Machine-learning estimates, not calculations

β-Si3N4 [P63/m], Be on Si's site next to Zr on Si's site | ML-DFT-HSE06 (remark: shallow levels aren't counted) | acceptor ionization energy (-1/0) 0.87 eV
wurtzite GaN [#186], V_Ga-mediated Re_Ga diffusion, +1 charge state | ML-estimated DFT-r2SCAN | migration barrier 2.97 eV
α-quartz SiO2 [#154], zinc–sulfur complex (ZnSi–SO) | estimated DFT-HSE06 (remark: shallow levels aren't counted) | charge-state transition level (-2/-1) referenced to the VBM 4.3 eV
α-quartz GeO2 [P3121], Ge on O's site next to interstitial C | surrogate DFT-HSE06 (remark: shallow levels aren't counted) | acceptor ionization energy (-1/0) 4.92 eV
monoclinic ZrO2, lithium–cobalt complex (Li_i–Co_i) | estimated DFT-HSE06 | binding energy Eb (neutral pair from neutral constituents, energy released on pairing) 0.7 eV
zinc-blende ZnTe [#216], Ta_i diffusion, +2 charge state | ML-DFT-r2SCAN | migration barrier 1.57 eV
CaF2 [Fm-3m], S on F's site next to Sr on Ca's site | ML-predicted DFT-HSE06 | binding energy Eb ((S_F-Sr_Ca) (q = +4) formed from S_F (q = +4) + Sr_Ca (q = 0), energy released on pairing) 0.47 eV
2H-WS2 [#194], tantalum–niobium complex (TaW–NbW) | ML-DFT-HSE06 | binding energy Eb (Fermi level at the conduction band minimum, energy released on pairing) -0.67 eV